Estimates for ideal, clean interfaces

cubic LuRh2 (111) on top of cubic MgAg (110) by surrogate r2SCAN+rVV10 → work of separation 3.11 J/m2